Learned estimates of DFT results:

When tetragonal intermetallic Sc$_2$Pt$_9$Ga (space group P4/mmm, #123) is calculated with ML-r²SCAN, the shear modulus is 87 GPa.
We ran ML-r²SCAN on monoclinic Hf$_2$In$_9$Ni$_6$Sn$_2$Y$_{11}$ (space group Cm, #8) and found that its shear modulus is 44 GPa.
When orthorhombic GaPd$_3$Sc$_3$Se$_{10}$Sr$_3$ (space group Cmcm, #63) is calculated with ML-r²SCAN+rVV10, the shear modulus is 27 GPa.
We ran ML-r²SCAN on tetragonal La$_2$CoIr$_3$Ge$_4$ (lanthanum cobalt iridium germanide) (space group P$\bar{4}$m2, #115) and found that its shear modulus is 50 GPa.
When LaYV2O6 (space group P21) is calculated with ML-r²SCAN+U, the shear modulus is 83 GPa.
We ran ML-r²SCAN on orthorhombic Sn$_8$InO$_2$ (tin indium oxide) (space group Immm, #71) and found that its shear modulus is 14 GPa.
We ran ML-r²SCAN on hexagonal BaNiAs (barium nickel arsenide) (space group P6$_3$/mmc, #194) and found that its shear modulus is 30 GPa.
We ran ML-r²SCAN on monoclinic Mg$_2$SnTcO$_6$ (magnesium tin technetium oxide) (space group Pc, #7) and found that its shear modulus is 93 GPa.
We ran ML-r²SCAN+rVV10 on hexagonal CdBeTe$_2$ (cadmium beryllium telluride) (space group P6$_3$, #173) and found that its shear modulus is 24 GPa.
When rhombohedral intermetallic Mn$_4$Cu$_3$Zn (space group R$\bar{3}$m, #166) is calculated with ML-r²SCAN, the shear modulus is 46 GPa.
When orthorhombic AgCu$_3$Si$_3$Sn$_9$ (space group Pmm2, #25) is calculated with ML-r²SCAN, the shear modulus is 28 GPa.
When orthorhombic Zr$_2$Nb$_2$O$_9$ (zirconium niobium oxide) (space group C222$_1$, #20) is calculated with ML-r²SCAN, the shear modulus is 65 GPa.
When tetragonal Nb$_3$O$_{44}$Se$_8$Ta$_3$V$_2$ (space group I4/mmm, #139) is calculated with ML-r²SCAN+rVV10, the shear modulus is 67 GPa.
When orthorhombic Fe$_3$Co$_9$B$_8$ (iron cobalt boride) (space group Pmma, #51) is calculated with ML-r²SCAN, the shear modulus is 145 GPa.
When tetragonal Ac$_2$GdI$_2$KO$_4$ (space group P4/mmm, #123) is calculated with ML-r²SCAN+rVV10, the shear modulus is 23 GPa.
When UBi2Ag2S6 (space group C2/m, #12) is calculated with ML-r²SCAN+rVV10, the shear modulus is 16 GPa.
We ran ML-r²SCAN+rVV10 on Li2Ac2CuAs3 (space group P1) and found that its shear modulus is 42 GPa.
We ran ML-r²SCAN+rVV10 on trigonal AuSi$_4$Sr$_2$Zn$_3$ (space group P31m, #157) and found that its shear modulus is 41 GPa.
We ran ML-r²SCAN+rVV10 on monoclinic C$_{10}$H$_{12}$CdN$_{10}$O$_4$Se$_2$ (space group P2$_1$/c, #14) and found that its shear modulus is 7 GPa.
When BeSc2GeS6 (space group P21/c) is calculated with ML-r²SCAN+rVV10, the shear modulus is 30 GPa.
When cubic VBe$_4$Si (vanadium beryllium silicide) (space group F$\bar{4}$3m, #216) is calculated with ML-r²SCAN, the shear modulus is 142 GPa.
We ran ML-r²SCAN on rhombohedral intermetallic BaCa$_2$Rh$_9$ (space group R$\bar{3}$m, #166) and found that its shear modulus is 50 GPa.
When tetragonal intermetallic Nd$_2$PdPb (space group I4/mcm, #140) is calculated with ML-r²SCAN, the shear modulus is 22 GPa.
When Rh2AlSb (space group Pmma) is calculated with ML-r²SCAN, the shear modulus is 53 GPa.